Machine-learning estimates, not calculations

At the ML-predicted r2SCAN+rVV10 level, rhombohedral barium hexafluorotitanate (01-12) on top of cubic carbon(100) shows a work of separation of 0.38 J/m². According to ML-predicted r2SCAN+rVV10, hexagonal dysprosium(10-11) on top of hexagonal chromium antimonide (10-10) has a work of separation of 2.46 J/m². At the ML-predicted r2SCAN+rVV10 level, monoclinic Pt5Se4(001) on top of orthorhombic tantalum monoboride (010) shows a work of separation of 3.43 J/m². At the ML-predicted r2SCAN+rVV10 level, P4/mmm PdHg(111) on Pnma ThSe2(100) (remark: this method failed a lab check: work of separation) shows a work of separation of 1.24 J/m². At the ML-predicted r2SCAN+rVV10 level, cubic BaNbO3(110) on top of monoclinic tantalum ditelluride (20-1) shows a work of separation of 0.81 J/m². According to ML-predicted r2SCAN+rVV10, cubic aluminum(100) on top of cubic magnesium indium sulfide (100) (remark: this method failed a lab check: work of separation) has a work of separation of 1.05 J/m². According to ML-predicted r2SCAN+rVV10, Ta(110) on Mo-ended Mo3Si(001) (A15 structure) (remark: this method has passed no lab check, and failed one on pairs that react) has a work of separation of 4.53 J/m². At the ML-predicted r2SCAN+rVV10 level, hexagonal LiPd(10-10) on top of tetragonal Y2BiO2(001) shows a work of separation of 2.77 J/m². At the ML-predicted r2SCAN+rVV10 level, orthorhombic chrome carbide (001) on top of cubic silicon(111) (remark: this method failed a lab check: work of separation) shows a work of separation of 3.37 J/m². At the ML-predicted r2SCAN+rVV10 level, hexagonal tantalum digermanide (10-10) on top of orthorhombic calcium chloride (100) (remark: this method failed a lab check: work of separation) shows a work of separation of 0.78 J/m². At the ML-predicted r2SCAN+rVV10 level, orthorhombic SrSn(111) on top of cubic VTc(100) shows a work of separation of 2.6 J/m². At the ML-predicted r2SCAN+rVV10 level, the aluminum(001)–niobium monoxide (110) interface (remark: this method has passed no lab check, and failed one on pairs that react) shows a work of separation of 2.81 J/m². According to ML-predicted r2SCAN+rVV10, tetragonal Ca4As2O(001) on top of cubic osmium monosilicide (100) has a work of separation of 2.58 J/m². At the ML-predicted r2SCAN+rVV10 level, orthorhombic barium hydride (001) on top of hexagonal beryllium oxide (10-10) shows a work of separation of 0.68 J/m². According to ML-predicted r2SCAN+rVV10, hexagonal technetium(10-10) on top of hexagonal Ti2InN(0001) has a work of separation of 5.21 J/m². At the ML-predicted r2SCAN+rVV10 level, R-3m Ti8C5(0001) on P-3m1 Ta2C(0001) shows a work of separation of 6.23 J/m². At the ML-predicted r2SCAN+rVV10 level, Fm-3m YSe(100) on P6/mmm NbAu2(10-11) shows a work of separation of 2 J/m². At the ML-predicted r2SCAN+rVV10 level, tetragonal NbRu(110) on top of hexagonal holmium(10-10) shows a work of separation of 3.56 J/m². According to ML-predicted r2SCAN+rVV10, Fd-3m YIr2(100) on I-42d ZnGeP2(100) (remark: this method failed a lab check: work of separation) has a work of separation of 3.61 J/m². According to ML-predicted r2SCAN+rVV10, cubic lead(100) on top of cubic neodymium nitride (100) (remark: this method failed a lab check: work of separation) has a work of separation of 0.95 J/m². According to ML-predicted r2SCAN+rVV10, tetragonal Pd4Se(001) on top of cubic magnesium germanide (111) (remark: this method failed a lab check: work of separation) has a work of separation of 3.01 J/m². At the ML-predicted r2SCAN+rVV10 level, cubic LaZn(110) on top of tetragonal tetrapalladium sulfide (100) shows a work of separation of 3.56 J/m². At the ML-predicted r2SCAN+rVV10 level, cubic scandium antimonide (100) on top of cubic yttrium hexaboride (111) shows a work of separation of 1.08 J/m². According to ML-predicted r2SCAN+rVV10, orthorhombic strontium pyrotantalate (010) on top of rhombohedral barium titanate (11-20) has a work of separation of 1.06 J/m². According to ML-predicted r2SCAN+rVV10, hexagonal yttrium disilicide (10-10) on top of orthorhombic tantalum monoboride (010) has a work of separation of 4.05 J/m². At the ML-predicted r2SCAN+rVV10 level, tetragonal MnPd(101) on top of cubic iron disulfide (100) (remark: this method failed a lab check: work of separation) shows a work of separation of 1.92 J/m². At the ML-predicted r2SCAN+rVV10 level, cubic erbium antimonide (100) on top of cubic DyNiSb(110) (remark: this method failed a lab check: work of separation) shows a work of separation of 1.5 J/m². At the ML-predicted r2SCAN+rVV10 level, orthorhombic titanium monoboride (001) on top of cubic HfW2(110) shows a work of separation of 5.14 J/m². According to ML-predicted r2SCAN+rVV10, cubic ZrRh3(100) on top of orthorhombic Ru5Si3(010) has a work of separation of 4.5 J/m². At the ML-predicted r2SCAN+rVV10 level, Cmce Bi2TeO6(010) on F-43m AlP(100) shows a work of separation of 2.9 J/m². According to ML-predicted r2SCAN+rVV10, P63/mmc PtSb(10-10) on Pmmn TaNi3(100) has a work of separation of 2.6 J/m². At the ML-predicted r2SCAN+rVV10 level, orthorhombic zirconium pentatelluride (010) on top of cubic Co2FeGa(111) shows a work of separation of 1.58 J/m².